Estimates for ideal, clean interfaces

* Cmce Ga(001) on P3121 Te(10-10): ML-estimated r²SCAN+rVV10 (remark: this method failed a lab check: work of separation) ideal work of separation (W_sep) 0.47 J m-2
* P4/nmm ZrSiSe(001) on P-31m Ta2N(11-2-1): ML-estimated r²SCAN+rVV10 ideal work of separation (W_sep) 1.48 J m-2
* CsCl-type ErMg(100) grown on zircon-type TaBO4(110): ML-estimated r²SCAN+rVV10 (remark: this method failed a lab check: work of separation) ideal work of separation (W_sep) 2.47 J m-2
* tetragonal MnIr(110) grown on full-Heusler Co2FeAl(111): ML-estimated r²SCAN+rVV10 ideal work of separation (W_sep) 4.59 J m-2
* Fd-3m LaNi2(110) on P63/mcm Ta5N6(10-10): ML-estimated r²SCAN+rVV10 ideal work of separation (W_sep) 3.28 J m-2
* R-3m B(01-12) on Fm-3m Na2Te(110): ML-estimated r²SCAN+rVV10 ideal work of separation (W_sep) 0.85 J m-2
* rhombohedral YOF(0001) grown on orthorhombic Ba2ZnAs2(010): ML-estimated r²SCAN+rVV10 ideal work of separation (W_sep) 0.35 J m-2
* tetragonal Nb3B2(100) grown on full-Heusler Co2FeAl(100): ML-estimated r²SCAN+rVV10 ideal work of separation (W_sep) 4.91 J m-2
* Fm-3m YPo(100) on R-3c Ni3C(10-14): ML-estimated r²SCAN+rVV10 ideal work of separation (W_sep) 2.54 J m-2
* hexagonal Re(10-11) grown on TiAl3-type NbGa3(001): ML-estimated r²SCAN+rVV10 ideal work of separation (W_sep) 4.8 J m-2
* hexagonal WB2(10-12) grown on cubic NbO(100): ML-estimated r²SCAN+rVV10 ideal work of separation (W_sep) 4.31 J m-2
* P63/mmc Os(10-11) on Fm-3m Al(111): ML-estimated r²SCAN+rVV10 ideal work of separation (W_sep) 5.25 J m-2
* monoclinic CuAl(11-2) grown on γ-Ni(111): ML-estimated r²SCAN+rVV10 ideal work of separation (W_sep) 3.76 J m-2
* Pnma ZrGe(110) on Cmc21 SrBi2Ta2O9(100): ML-estimated r²SCAN+rVV10 (remark: this method failed a lab check: work of separation) ideal work of separation (W_sep) 2.25 J m-2
* P63mc BeO(11-20) on P21/c TaON(11-1): ML-estimated r²SCAN+rVV10 ideal work of separation (W_sep) 0.98 J m-2
* rock-salt ThGe(100) grown on tetragonal Sr4As2O(001): ML-estimated r²SCAN+rVV10 (remark: this method failed a lab check: work of separation) ideal work of separation (W_sep) 0.71 J m-2
* tetragonal VNi3(001) grown on cubic Ge(100): ML-estimated r²SCAN+rVV10 (remark: this method failed a lab check: work of separation) ideal work of separation (W_sep) 2.94 J m-2
* cubic YZn(111) grown on tetragonal YPO4(110): ML-estimated r²SCAN+rVV10 (remark: this method failed a lab check: work of separation) ideal work of separation (W_sep) 1.02 J m-2
* tetragonal Ti4O5(101) grown on orthorhombic Ru5Si3(100): ML-estimated r²SCAN+rVV10 ideal work of separation (W_sep) 4.56 J m-2
* rhombohedral Ni3S2(10-11) grown on cubic LaPd3(110): ML-estimated r²SCAN+rVV10 ideal work of separation (W_sep) 2.14 J m-2
* cubic Cu3TaS4(110) grown on bixbyite Dy2O3(110): ML-estimated r²SCAN+rVV10 ideal work of separation (W_sep) 1.04 J m-2
* A15 W(100) grown on hexagonal LaCu2(0001): ML-estimated r²SCAN+rVV10 ideal work of separation (W_sep) 4.03 J m-2
* hexagonal Hf(0001) grown on cubic Mo3Si(110): ML-estimated r²SCAN+rVV10 ideal work of separation (W_sep) 4.49 J m-2
* SiO2(001) (I-42d) grown on orthorhombic Sr3GeO(010): ML-estimated r²SCAN+rVV10 ideal work of separation (W_sep) 3.34 J m-2
* P63/mmc Ti(0001) on I-42m Cu2CdSnTe4(101): ML-estimated r²SCAN+rVV10 (remark: this method failed a lab check: work of separation) ideal work of separation (W_sep) 2.84 J m-2
* Ni2Si(101) with a Cu(111) overlayer: ML-estimated r²SCAN+rVV10 (remark: this method has passed no lab check, and failed one on pairs that react) separation work 3.47 J m-2
* cubic ScSb(100) grown on tetragonal InGaP2(001) [zincblende (100)]: ML-estimated r²SCAN+rVV10 (remark: this method failed a lab check: work of separation) ideal work of separation (W_sep) 1.27 J m-2
* hexagonal PbI2(0001) grown on tetragonal BaTe3(101): ML-estimated r²SCAN+rVV10 ideal work of separation (W_sep) 0.24 J m-2
* tetragonal BaNb4O6(001) grown on cubic CoAl2O4(100): ML-estimated r²SCAN+rVV10 (remark: this method failed a lab check: work of separation) ideal work of separation (W_sep) 2.02 J m-2
* orthorhombic CaTiO3(001) grown on tetragonal Ba2PbO4(110): ML-estimated r²SCAN+rVV10 ideal work of separation (W_sep) 1.24 J m-2
* hexagonal WC(11-20) grown on L12 ThRh3(100): ML-estimated r²SCAN+rVV10 ideal work of separation (W_sep) 5.06 J m-2
* cubic SiC2N4(110) grown on tetragonal SnO2(100): ML-estimated r²SCAN+rVV10 ideal work of separation (W_sep) 0.44 J m-2